Estimated by a model fitted to DFT

| Formula | Space group | System | Method | Remark | Result |
|---|---|---|---|---|---|
| cubic BN | - | Ga_B–S_N center | surrogate HSE06 | shallow levels aren't counted | acceptor ionization energy (0/-1) 5.48 eV |
| alpha-quartz SiO2 | - | Mg_Si–Fe_i center | ML-estimated HSE06 | shallow levels aren't counted | donor level (+1/0) above Ev 2.46 eV |
| bixbyite In2O3 | Ia-3 | Ag_In–Y_In center | surrogate HSE06 | - | Eb for n-type limit, EF = Ec (energy cost of separating the pair) 0.05 eV |
| zinc-blende GaAs | F-43m | La_Ga–Mn_i center | ML-estimated HSE06 | shallow levels aren't counted | donor ionization energy (+1/0) 0.39 eV |
| MgO | Fm-3m | Na on Mg's site next to interstitial C | surrogate HSE06 | - | Eb for (Na_Mg-C_i)^-2 from Na_Mg^-1 + C_i^-1 (energy cost of separating the pair) -0.22 eV |
| SiC | P6_3mc | diffusion of carbon-site bismuth via carbon vacancies, 4H, -2 charge state | ML-r2SCAN | - | migration barrier 4.2 eV |
| monoclinic ZrO2 | P21/c | Sn on Zr's site next to interstitial C | ML-HSE06 | - | Eb for (Sn_Zr-C_i)^+2 from Sn_Zr^0 + C_i^+2 (energy cost of separating the pair) 0.74 eV |
| ZB InP | - | Ga_P–Sn_In center | estimated HSE06 | shallow levels aren't counted | double donor level (+2/+1) above Ev 0.14 eV |
| HfSiO4 | I41/amd | B migration by the interstitial mechanism, zircon-type, charge +1 | ML-predicted r2SCAN | - | migration barrier 1.33 eV |
| HfZrO4 | Pc | Ge on Zr's site next to La on Zr's site, an ordered alloy | ML-predicted HSE06 | shallow levels aren't counted | donor level (+1/0) above Ev 0.59 eV |
| indium gallium zinc oxide InGaZnO4 | P2/m | Ge_Ga–W_In center, chemically ordered alloy | ML-HSE06 | shallow levels aren't counted | triple donor level (+3/+2) above Ev 2.33 eV |
| wurtzite GaN | - | Mn_Ga–Mn_i center | estimated HSE06 | shallow levels aren't counted | acceptor ionization energy (0/-1) 2.85 eV |